Estimates for ideal, clean interfaces

ML-predicted r2SCAN+rVV10 predicts that Pm-3m YMg(110) on Cmcm YGe(001) has an ideal work of separation of 2 J/m2. ML-predicted r2SCAN+rVV10 gives R-3c AlF3(10-11) on R-3m Sr3V2O8(0001) an ideal work of separation of 0.5 J/m2. ML-predicted r2SCAN+rVV10 predicts that I4/mmm Pr2O2Te(101) on R-3m CuInO2(01-12) has an ideal work of separation of 1 J/m2. ML-predicted r2SCAN+rVV10 predicts that the orthorhombic Ir$_{2}$Si(001)/fluorite CaF$_{2}$(110) interface (remark: this method failed a lab check: work of separation) has an ideal work of separation of 0.9 J/m2.